Estimates for ideal, clean interfaces

R-3m SrSn2As2(0001) on Fm-3m SrO(100) by ML-predicted r2SCAN+rVV10 (remark: this method failed a lab check: work of separation) → work per unit area to separate the interface into two free surfaces 0.41 J/m2
Pnma Ir2Si(001) on P4/mmm CuAu(001) by ML-predicted r2SCAN+rVV10 → work per unit area to separate the interface into two free surfaces 3.75 J/m2